InAs₀.₁₈₇₅P₀.₈₁₂₅/AlAs₀.₁₂₅P₀.₈₇₅ heterostructure (substrate: GaAs₀.₈₇₅Sb₀.₁₂₅(001))
functional: ML-HSE06 + spin-orbit coupling
remark: this method failed a lab check
electron barrier from the first layer into the second: 0.02 eV

HgCrCl3 (space group R-3)
functional: ML-r2SCAN+U+rVV10
energy of formation: -1.08 eV per atom

CoFeCa metallic glass (atomic ratio Co:Fe:Ca = 53:26:21)
functional: ML-DFT-r2SCAN
remark: a learned potential made the glass
formation energy: 0.12 eV/atom

Ca₅Pt₄ (space group #62)
functional: ML-DFT-r2SCAN
bulk modulus: 61 GPa